Estimated by a model fitted to DFT

| Crystal | Theory | Remark | Result |
|---|---|---|---|
| hexagonal YCo5 (11-21)/rhombohedral KNdS2 (0001) | ML-estimated r²SCAN+rVV10 | this method failed a lab check: work of separation | ideal work of separation (W_sep) 0.51 J m⁻² |
| orthorhombic Cu2SnTe3 (101)/orthorhombic niobium monoboride (111) | ML-estimated r²SCAN+rVV10 | - | ideal work of separation (W_sep) 2.32 J m⁻² |
| tungsten (111) [Im-3m]/tetragonal bismuth oxytelluride (101) | ML-estimated r²SCAN+rVV10 | this method failed a lab check: work of separation | ideal work of separation (W_sep) 2.41 J m⁻² |
| P-3m1 TiS2(0001) on I-42d CdSnAs2(110) | ML-estimated r²SCAN+rVV10 | - | ideal work of separation (W_sep) 0.33 J m⁻² |
| P63/mmc MnAs(10-10) on P63/mmc PdTe(0001) | ML-estimated r²SCAN+rVV10 | - | ideal work of separation (W_sep) 1.49 J m⁻² |
| P63/mcm Hf5Al3N(10-10) on Pnma SrGd2O4(001) | ML-estimated r²SCAN+rVV10 | this method failed a lab check: work of separation | ideal work of separation (W_sep) 1.75 J m⁻² |
| Zn(0001) on Ga2O3(0001) (corundum structure) | ML-estimated r²SCAN+rVV10 | this method failed a lab check: a work of adhesion's change between two substrates | separation work 1.15 J m⁻² |
| cubic Co2MnGa (110)/tetragonal copper indium diselenide (110) | ML-estimated r²SCAN+rVV10 | this method failed a lab check: work of separation | ideal work of separation (W_sep) 1.83 J m⁻² |
| F-43m AlAs(110) on Fm-3m Na2Te(110) | ML-estimated r²SCAN+rVV10 | - | ideal work of separation (W_sep) 0.54 J m⁻² |
| tetragonal indium (001)/hexagonal tantalum digermanide (10-10) | ML-estimated r²SCAN+rVV10 | - | ideal work of separation (W_sep) 1.85 J m⁻² |
| MnP-structured platinum silicide (210) covered by platinum (111) | ML-estimated r²SCAN+rVV10 | this method has passed no lab check, and failed one on pairs that react | separation work 3.48 J m⁻² |
| cubic LuIr2 (100)/rhombohedral LaCuO3 (10-14) | ML-estimated r²SCAN+rVV10 | - | ideal work of separation (W_sep) 3.78 J m⁻² |
| P-3m1 TiTe2(0001) on Fm-3m Mg2Si(111) | ML-estimated r²SCAN+rVV10 | this method failed a lab check: work of separation | ideal work of separation (W_sep) 0.69 J m⁻² |
| hexagonal NbAu2 (10-10)/cubic PtSn2 (110) | ML-estimated r²SCAN+rVV10 | - | ideal work of separation (W_sep) 2.85 J m⁻² |
| trigonal zirconium ditelluride (0001)/cubic sodium bromide (100) | ML-estimated r²SCAN+rVV10 | this method failed a lab check: work of separation | ideal work of separation (W_sep) 0.18 J m⁻² |
| Ga(010) on Nb2C(01−11) (anti-CdI2 structure) | ML-estimated r²SCAN+rVV10 | this method has passed no lab check, and failed one on pairs that react | separation work 2.77 J m⁻² |
| I4/m Ti4O5(100) on Fm-3m Al(100) | ML-estimated r²SCAN+rVV10 | - | ideal work of separation (W_sep) 1.84 J m⁻² |
| orthorhombic Pd3S (110)/cubic ZrW2 (110) | ML-estimated r²SCAN+rVV10 | - | ideal work of separation (W_sep) 4.88 J m⁻² |
| C49-structured zirconium disilicide (001) covered by zirconium (0001) | ML-estimated r²SCAN+rVV10 | this method has passed no lab check, and failed one on pairs that react | separation work 3.91 J m⁻² |
| Pnma PdGe(111) on Cmcm TaB(010) | ML-estimated r²SCAN+rVV10 | - | ideal work of separation (W_sep) 3.84 J m⁻² |
| orthorhombic thallium iodide (001)/trigonal SrMg2As2 (0001) | ML-estimated r²SCAN+rVV10 | - | ideal work of separation (W_sep) 0.48 J m⁻² |
| rhombohedral sodium yttrium sulfide (10-14)/tetragonal barium orthostannate (001) | ML-estimated r²SCAN+rVV10 | - | ideal work of separation (W_sep) 1.19 J m⁻² |
| cubic potassium (100)/tetragonal strontium tungstate (001) | ML-estimated r²SCAN+rVV10 | this method failed a lab check: work of separation | ideal work of separation (W_sep) 0.42 J m⁻² |
| cubic LaCd (111)/hexagonal zinc (0001) | ML-estimated r²SCAN+rVV10 | - | ideal work of separation (W_sep) 1.9 J m⁻² |
| hexagonal Sc5Ge3 (0001)/hexagonal Ta2AlC (0001) | ML-estimated r²SCAN+rVV10 | - | ideal work of separation (W_sep) 3.76 J m⁻² |
| trigonal nickel ditelluride (0001)/tetragonal NbRu (110) | ML-estimated r²SCAN+rVV10 | - | ideal work of separation (W_sep) 2.52 J m⁻² |
| cubic chromium (100)/orthorhombic Ba3P4 (100) | ML-estimated r²SCAN+rVV10 | this method failed a lab check: work of separation | ideal work of separation (W_sep) 2.22 J m⁻² |
| Fm-3m CrN(100) on R-3m CuRhO2(01-12) | ML-estimated r²SCAN+rVV10 | - | ideal work of separation (W_sep) 2.76 J m⁻² |
| Pmmn Cu3Sn(001) on P-3m1 ZrSe2(0001) | ML-estimated r²SCAN+rVV10 | this method failed a lab check: work of separation | ideal work of separation (W_sep) 0.45 J m⁻² |
| cubic HoMg (100)/rhombohedral antimony (0001) | ML-estimated r²SCAN+rVV10 | - | ideal work of separation (W_sep) 1.85 J m⁻² |
| Au(111) on Mo5Si3(101) (W5Si3 structure) | ML-estimated r²SCAN+rVV10 | this method has passed no lab check, and failed one on pairs that react | separation work 2.74 J m⁻² |
| tetragonal TaNi2 (001)/orthorhombic SrSi6N8 (100) | ML-estimated r²SCAN+rVV10 | this method failed a lab check: work of separation | ideal work of separation (W_sep) 2.87 J m⁻² |